A fitted model's guesses for known or invented materials (not calculations).

When the junction between YSc0.75In0.25O3 and Ca0.5Pb0.5ZrO3 grown on KNbO3(001) is calculated with an ML model of a dielectric-dependent hybrid + SOC (remark: this method failed a lab check), the hole barrier from the first layer into the second is -1.1 eV.
When the junction between β-Al0.25In0.5Ga1.25O3 and β-Al1.5In0.25Ga0.25O3 grown on β-Al0.25Ga1.75O3(010) is calculated with an ML model of a dielectric-dependent hybrid + SOC (remark: this method failed a lab check), the hole barrier from the first layer into the second is 0.4 eV.
We ran an ML model of a dielectric-dependent hybrid + SOC on CaTiO3/KTa0.5Nb0.5O3 on K0.5Na0.5TaO3(001) (remark: this method failed a lab check) and found that its hole barrier from the first layer into the second is 0.1 eV.
We ran an ML model of a dielectric-dependent hybrid + SOC on the junction between BaSnO3 and LaAl0.25Lu0.75O3 grown on SrZrO3(001) (remark: this method failed a lab check) and found that its hole barrier from the first layer into the second is -0.9 eV.